Approximate values: calculated results with some random noise added.

Q: What is the approximate r2SCAN (VASP, relaxed, k points: 4) energy of segregation from the bulk for the P dopant occupying the Ge position surrounded by 3 Ti and 2 Si within amorphous Ti0.33(Si,Ge)0.67 in contact with Si0.5Ge0.5 (site 5 of sample 3)? A: about -1.46 eV.
Here the relative energy of the most stable configuration found at 5.45 Å separation (q = +1, closest pair set to zero) for N_P–S_P in gallium monophosphide is given by approximate r²SCAN as 0.06 eV.
Applied to vacancy-mediated magnesium diffusion on the aluminum sublattice in aluminium, approximate r²SCAN gives the vacancy formation energy (VFE) as 0.61 eV.
Density functional theory with approximate HSE puts the migration energy in the (0 0 1) plane for cobalt interstitial migration in gallium mononitride (2+ charge state, unpaired electrons: 3) at about 1.40 eV.
Next is C_O–Ga_Si in α-quartz silicon(IV) oxide (P3221) (remark: C_O–Ga_Si(-3) may not be converged; C_O–Ga_Si can rearrange into a lower defect), where approximate HSE puts the E_c − ε(2-/3-) at 1.0 eV.
For tin interstitial migration in ordered zinc-blende GaInAs2 (P-4m2, 2+ charge state) (remark: In r2SCAN a form with the displaced host atom further from the guest, or the host further rearranged, lies up to 0.1 eV below the lowest compact form), the migration energy in the (0 0 1) plane expected from approximate r²SCAN is 1.10 eV.
Property: migration energy in the (0 0 1) plane; system: lithium interstitial migration in hexagonal lanthanum sesquioxide (P-3m1, 1+ charge state) (remark: The lowest form's or the saddle's largest moves, in the smaller cell and then in HSE06, add up to over 0.8 Å, so HSE06's value is less sure); approximate r²SCAN value: about 0.46 eV.
For a system consisting of the P-for-Si substitution at plane 1, site 1 (4-fold coordinated by Si) in a-Zr0.50Si0.50-on-Si contact sample 3, the approximate HSE06 with spin–orbit coupling energy of segregation from the bulk is about -1.0 eV.
For the WSeS/PtSe2 vdW heterojunction (remark: this method failed a lab check: barrier for holes), the approximate r2SCAN+rVV10 with HSE06 band edges barrier height for holes going from PtSe2 to WSeS is 0.1 eV.
For La_Ca–La_Ca in cubic calcium difluoride, approximate HSE gives the ε(2+/+) − E_v as 7.48 eV.
We consider vacancy-mediated strontium diffusion on the tin sublattice in rutile tin(IV) oxide (P42/mnm, 6- charge state) (remark: The guest and the vacancy have formal charges of one sign, so they may repel, and be kept together only by the definition), for which the approximate HSE E_mig for 3D diffusion is 2.82 eV.
Evaluating the energy of segregation per defect for a Σ5(310) Mo GB with C_Mo at the compressed site with approximate LDA (VASP, on a learned potential's structure, grain ang: 16, relaxed ang: 10) gives -2.5 eV.
